These calculated values have been blurred a little, so none is exact

monoclinic Ga2O3, C–Al defect pair (C_O–Al_Ga)
functional: approximate HSE06
binding energy (positive if they attract) (Al_Ga(0) + C_O(-2) → Al_Ga–C_O(-2)): -0.35 eV

monoclinic HfO2 (space group P2_1/c, no. 14), C–C defect pair (C_O–C_O)
functional: approximate HSE06
remark: a level of C_O–C_O may be missing
binding energy (positive if they attract) (C_O(-1) + C_O(-1) → C_O–C_O(-2)): 2.59 eV

2H-WS2, O–Mo defect pair (O_S–Mo_W)
functional: approximate HSE06
binding energy (positive if they attract) (between neutral defects): 0.23 eV

cubic Sc2O3 (space group Ia-3, no. 206), Zr–F defect pair (Zr_Sc–F_O)
functional: approximate HSE06
binding energy (positive if they attract) (F_O(0) + Zr_Sc(-1) → F_O–Zr_Sc(-1)): 0.19 eV

HfZrO4 (space group Pc, no. 7), La–Ga defect pair (La_Hf–Ga_Hf), ordered alloy phase
functional: approximate HSE06
remark: some electrons of Ga_Hf(-3) may be the host's own; the host may rearrange around Ga_Hf(-3)
binding energy (positive if they attract) (Fermi level at the conduction band's bottom): 0.08 eV

InP, Si–O defect pair (Si_In–O_P)
functional: approximate HSE06
binding energy (positive if they attract) (Fermi level at mid-gap): 0.49 eV

cubic Y2O3 (space group Ia-3, no. 206), O–Hf defect pair (O_i–Hf_Y)
functional: approximate HSE06
binding energy (positive if they attract) (Fermi level at the conduction band's bottom): 0.32 eV

C (space group Fd-3m, no. 227), Mg–Mg defect pair (Mg_C–Mg_C)
functional: approximate HSE06
remark: Mg_C–Mg_C(+2) is lower with its parts further apart; Mg_C–Mg_C(+2) may not be converged; a lower state of Mg_C–Mg_C(+2) may be missing
binding energy (positive if they attract) (Fermi level at the valence band's top): 2.92 eV